## KMgGa3P4 (space group #156)
ML-r²SCAN results
G: 36.7 GPa

## zirconium tin antimonide (ZrSn$_{3}$Sb$_{2}$) (space group Pnma)
ML-r²SCAN results
G: 33.4 GPa